Task: estimate the ML model of a dielectric-dependent hybrid+SOC result for the β-Ga2O3/β-(Al0.625Ga0.375)2O3 heterojunction on a (−201) β-Ga2O3 substrate (remark: this method failed a lab check).
Answer: valence band lineup (β-Ga2O3 measured from β-Al1.25Ga0.75O3) 0.27 eV

Q: What does an ML model of a dielectric-dependent hybrid+SOC give for the Ba0.5Pb0.5Hf0.5Sn0.5O3/NaSbO3 heterojunction on a (001) SrSnO3 substrate (remark: this method failed a lab check)?
A: The valence band lineup (Ba0.5Pb0.5Hf0.5Sn0.5O3 measured from NaSbO3) is 0.82 eV.